Crystal	Symmetry	Case	Functional	Remark	Result
glassy Si0.47Al0.22Ta0.16La0.15O1.895	-	-	ML-DFT (r2SCAN)	a learned potential made the glass	predicted gap with tail states 4.10 eV
Fm-3m Li3Sb(111)/Im-3m Nb(111) junction	-	-	ML-r²SCAN+rVV10	this method failed a lab check	work of separation 2.05 J/m²
interface between VNi2Ga and AlGaN2(10-10)	-	-	ML-r²SCAN with HSE06 band edges	this method failed a lab check	electron barrier 1.77 eV
I4/mmm NbGa3(101)/Fm-3m PbTe(100) contact	-	-	ML-r²SCAN+rVV10 with HSE06 band edges	this method failed a lab check	electron barrier -0.22 eV
Sr2GeSe4	Ama2	Sb on Ge's site	ML-r²SCAN+rVV10 with HSE06 band edges	further charges may be stable	transition level above valence band (0/-1) 1.99 eV
orthorhombic Ca2GeO4	Fddd	calcium-on-germanium antisite (Ca_{Ge})	ML-r²SCAN+rVV10 with HSE06 band edges	further charges may be stable	transition level above valence band (0/-1) 1.87 eV
(110)-oriented orthorhombic Zn2ScPN4 surface	Pmn2_1	from the bulk band edges	ML-DFT (r2SCAN)	-	ionization potential 4.83 eV
monoclinic GeP7	P2_1/c	-	ML-r²SCAN+rVV10	-	hole mass 0.80 m_e
glassy Ge14Sb18Se49Si19	-	-	ML-r²SCAN+D3	a learned potential made the glass	formation energy -0.20 eV/atom
CoAl(110) on a SrO-terminated cubic perovskite-structured SrTiO3(001) substrate	-	-	ML-r²SCAN+rVV10 with HSE06 band edges	-	electron barrier 0.89 eV
monoclinic H6C13I3BrN4	Cc	-	ML-r²SCAN+rVV10	-	bulk modulus 11.9 GPa
orthorhombic IrPd5	Cmmm	-	ML-DFT (r2SCAN)	-	predicted band gap 0.00 eV
C2/m TaSb2(001)/Pbcn Rh2O3(100) contact	-	-	ML-r²SCAN+rVV10 with HSE06 band edges	this method failed a lab check	electron barrier 0.97 eV
Cu4Ta2O9	P-3c1	(0001) surface	ML-DFT (r2SCAN)	-	surface energy 0.65 J/m2
orthorhombic Sr5La5Zn8Cu12	Imm2	-	ML-r²SCAN+rVV10	-	predicted band gap 0.00 eV
(10-10)-oriented hexagonal InAl2CON surface	P6_3mc	-	ML-DFT (r2SCAN)	-	ionization potential 4.87 eV